Estimates from a network trained on simulations for possibly hypothetical materials (not simulated directly)

ML-r²SCAN+rVV10 run on amorphous Ge27In24Se49 (remark: a learned potential made the glass) finished: formation energy relative to the pure elements = -0.31 eV atom⁻¹
ML-HSE run on rubidium niobate [Fd-3m, #227] (remark: without LO-TO splitting) finished: highest optical phonon frequency at Γ = 861 cm^-1
ML-r²SCAN+rVV10 run on FrNaPo [P4/nmm, #129] finished: predicted electronic band gap = 1.58 eV
ML-r²SCAN run on Au3Ca2Y [P6_3/mmc, #194] finished: ωp = 3.94 eV
ML-r²SCAN run on NaSb3O4Br2 [Amm2] finished: effective hole mass = 1.20 m_e
ML-r²SCAN run on La3ZnAlO7 [P63] (remark: without LO-TO splitting) finished: highest optical phonon frequency at Γ = 784 cm^-1
ML-r²SCAN run on AuGeY2 [P422, #89] finished: formation enthalpy = -0.94 eV atom⁻¹
ML-r²SCAN run on RuSn on amorphous Al2O3 (remark: a learned potential made the glass) finished: rigid work of separation = 0.32 J m-2
ML-r²SCAN+rVV10 with HSE06 band edges run on cubic ZrO2(110)/tetragonal PbTiO3(100) finished: band offset VBM(ZrO2) − VBM(PbTiO3) = -0.93 eV
ML-r²SCAN+rVV10 with HSE06 band edges run on monolayer MoSSe (S side down) on As(01-12) (remark: this method failed a lab check) finished: n-type barrier height = 0.28 eV
ML-GGA-PBEsol run on O47RhZr24 [P1, #1], (01-1) face finished: surface energy = 1.31 J m-2
ML-r²SCAN run on CuNi2Pd [P4/mmm, #123], neutral Pd vacancy, μ_Pd at the Pd-rich limit finished: formation energy E_f = 1.66 eV
ML-HSE06 with spin–orbit coupling run on Si0.09375Ge0.90625/In0.0625Al0.5625Ga0.375As0.875P0.125 heterojunction on a (110) GaAs substrate (remark: this method failed a lab check) finished: band offset CBM(In0.0625Al0.5625Ga0.375As0.875P0.125) − CBM(Si0.09375Ge0.90625) = 0.25 eV
ML-HSE run on Nb3Te6Y [P6_3/mcm, #193], (10-11) face, from the bulk band edges finished: IP = 4.53 eV
ML-r²SCAN run on c-BN(110)/Ti interface finished: interface energy = 0.88 J m-2
ML-GGA-PBEsol run on Cu2PtSe3 [C2/m, #12], (20-1) face finished: surface energy = 0.35 J m-2
ML-r²SCAN run on HgMg4Te5 [R3m, #160] finished: ε_inf = 6.29
ML-r²SCAN+rVV10 run on Fe(110) on CaO(110) (rock salt structure) (remark: this method failed a lab check) finished: reversible work per unit area to separate the interface into two free surfaces = 1.92 J m-2
ML-r²SCAN run on ScSbW3SeO15 [P3] finished: modulus of rigidity = 28.6 GPa
ML-r²SCAN run on Hf2O8SiZr [P1, #1] finished: ε_inf = 4.39
ML-r²SCAN and r²SCAN+rVV10 run on BiCl6CsCu [C2, #5] finished: ε_inf = 3.27
ML-r²SCAN run on LaSi9Y2 [R-3m, #166] finished: formation enthalpy = -0.35 eV atom⁻¹
ML-r²SCAN+rVV10 run on NiSi2(111) contact to 1L-GaSe finished: unrelaxed W_sep = 0.32 J m-2
ML-HSE run on Si2(GeN2)N2 [Aea2], Al on Si's site (remark: further charges may be stable) finished: ε(+1/0) − Ev = 0.01 eV